Values estimated by a neural network for possibly hypothetical materials:

According to ML-r2SCAN, a monoclinic FeHC5O4(20-1) slab [#12] has a r²SCAN adsorption energy of F of -0.42 eV.
According to ML-r2SCAN, a cubic Ir3 Sr1(211) slab [#221] has a r²SCAN adsorption energy of H of -0.83 eV.
According to an ML model of the study of adsorption in HSE06+D4 (starting from r²SCAN's structures), the (010) surface of BaAl2Ta2O9 [Cmc21] has an energy of adsorption of hydrogen from D4-corrected HSE06 of 0.81 eV.
According to ML-r2SCAN, a trigonal As4 Hf1 P4 Ti1 Zn8(0001) slab [#164] has a DFT-r2SCAN OH adsorption energy of 0.10 eV.
According to ML-r2SCAN, a tetragonal Au5 Sc4 Sr1(001) slab [#123] has a r²SCAN adsorption energy of H of -0.45 eV.
According to ML-RPBE, a monoclinic Hg1 Pd8 Zn2(112) slab [#12] has a RPBE adsorption energy of S of -1.10 eV.
According to ML-r2SCAN, a rhombohedral Nb2 O8 Ra3(01-15) slab [#166] has a DFT-r2SCAN CO adsorption energy of -0.41 eV.
According to ML-RPBE, the (110) surface of AuCo [Pm-3m] has a RPBE adsorption energy of H of -0.09 eV.
At the ML-RPBE level, an orthorhombic Ca1 Ge4 Ni1(112) slab [#63] shows a RPBE adsorption energy of H of 0.04 eV.
According to an ML model of the study of adsorption in HSE06+D4 (starting from r²SCAN's structures), the (11-20) surface of NaV3S4 [R3m] has an energy of adsorption of sulfur from D4-corrected HSE06 of -1.40 eV.
According to an ML model of the study of adsorption in HSE06+D4 (starting from r²SCAN's structures), the (111) surface of Co6Sn2B [Fm-3m] has an energy of adsorption of nitrogen from D4-corrected HSE06 of -0.61 eV.
At the ML model of the study of adsorption in HSE06 (starting from r²SCAN's structures) level, a monoclinic Mg8 Ni2 Pt1(51-1) slab [#12] shows a DFT-HSE06 adsorption energy of atomic sulfur of -2.18 eV.
At the ML model of the study of adsorption in HSE06 (starting from r²SCAN's structures) level, a triclinic B20 Co5 Nd3 Ni36 Ta3(1-11) slab [#1] shows a DFT-HSE06 adsorption energy of atomic hydrogen of -0.93 eV.
At the ML-RPBE level, a rhombohedral C8H2Mn2O6(10-14) slab [#148] shows a RPBE adsorption energy of N of 1.57 eV.
According to ML-RPBE, a tetragonal Cu2 Sn2 Te5 Ti3(101) slab [#99] has a RPBE adsorption energy of H of -0.16 eV.
At the ML-RPBE level, a tetragonal Os1 Pt1 Rh2(102) slab [#139] shows a RPBE adsorption energy of N of -0.61 eV.
According to ML-r2SCAN, an orthorhombic Ag1 Ni1 S4 Sn1(211) slab [#74] has a r²SCAN adsorption energy of H of -0.83 eV.
According to ML-RPBE, the (100) surface of Sc3AsTe3 [P21/m] has a RPBE adsorption energy of N of 0.77 eV.
According to an ML model of the study of adsorption in HSE06+D4 (starting from r²SCAN's structures), an orthorhombic Ni2 Pb1 S3(100) slab [#36] has an E_ads of CO (HSE06+D4) of -0.62 eV.
According to ML-r2SCAN, an orthorhombic Bi1 Mn2 Sb1(001) slab [#59] has a DFT-r2SCAN OH adsorption energy of -0.40 eV.
At the ML-RPBE level, the (001) surface of CoPdAu [Pnma] shows a RPBE adsorption energy of N of 1.79 eV.
At the ML model of the study of adsorption in HSE06 (starting from r²SCAN's structures) level, the (110) surface of La3ZnGa2 [P4/mmm] shows a DFT-HSE06 adsorption energy of atomic hydrogen of -0.71 eV.
According to an ML model of the study of adsorption in HSE06+D4 (starting from r²SCAN+rVV10's structures), an orthorhombic Cr1 Ir1 Te1(001) slab [#38] has an E_ads of COOH (HSE06+D4) of -0.12 eV.
According to an ML model of the study of adsorption in HSE06 (starting from r²SCAN's structures), the (001) surface of Hf2GaGe [P21/m] has a DFT-HSE06 adsorption energy of atomic hydrogen of -0.49 eV.
According to an ML model of the study of adsorption in HSE06 (starting from r²SCAN's structures), a monoclinic Ba2 O6 Ta1 Tl1(31-1) slab [#12] has a DFT-HSE06 adsorption energy of atomic hydrogen of -1.44 eV.
According to ML-RPBE, a tetragonal Fe1 Ge2 Ru1 Y1(001) slab [#119] has a RPBE adsorption energy of H of -0.08 eV.
At the ML-RPBE level, a tetragonal Pa1 Pt8(301) slab [#139] shows a RPBE adsorption energy of O of 0.40 eV.
At the ML-RPBE level, the (001) surface of Hf2RhAl [P4/mmm] shows a RPBE adsorption energy of H of -0.59 eV.
According to ML-RPBE, the (0001) surface of Sc2Co3Ga [R-3m] has a *OH adsorption energy ΔE from RPBE of -1.15 eV.
At the ML-RPBE level, a tetragonal Ag6 Cu2 Mn3 Pd9(114) slab [#139] shows a RPBE adsorption energy of C of 3.14 eV.
According to an ML model of the study of adsorption in HSE06 (starting from r²SCAN's structures), an orthorhombic Bi5 Ir2 Ti4(010) slab [#55] has a DFT-HSE06 adsorption energy of atomic oxygen of -0.72 eV.
At the ML-r2SCAN level, a hexagonal Cd8 O32 Pt3 Ti9(10-10) slab [#186] shows a DFT-r2SCAN H2O adsorption energy of -1.47 eV.